Surrogate-model predictions for real and hypothetical materials:

crystal, theory, remark, φBn [eV]
Lu3Si5/diamond(110) contact, ML-r2SCAN with HSE06 band edges, this method failed a lab check, 4.3
ErBi/SiGe(110) contact, ML-r2SCAN with HSE06 band edges, this method failed a lab check; 4f levels left out, 0.7
TiGe2/4H-SiC(000-1) contact, ML-r2SCAN with HSE06 band edges, this method failed a lab check, 1.2
Mo8P5/GaAs(110) contact, ML-r2SCAN with HSE06 band edges, this method failed a lab check, 0.6
Au/AlN(0001) contact, ML-r2SCAN with HSE06 band edges, this method failed a lab check, 2.5
OsO2 on Ge(001), ML-r2SCAN with HSE06 band edges, this method failed a lab check, 0.5
TiN/6H-SiC(000-1) contact, ML-r2SCAN with HSE06 band edges, this method failed a lab check, 0.6
NbCrN on ZnSe(001), ML-r2SCAN with HSE06 band edges, this method failed a lab check, 1.0
MgAg/SiGe(001) contact, ML-r2SCAN with HSE06 band edges, this method failed a lab check, 0.6
VNi2Ga/Si(111) contact, ML-r2SCAN with HSE06 band edges, this method failed a lab check, 0.4
YPd3/6H-SiC(000-1) contact, ML-r2SCAN with HSE06 band edges, this method failed a lab check, 1.2
Ta5B6/AlGaN2(0001) contact, ML-r2SCAN with HSE06 band edges, this method failed a lab check, 2.1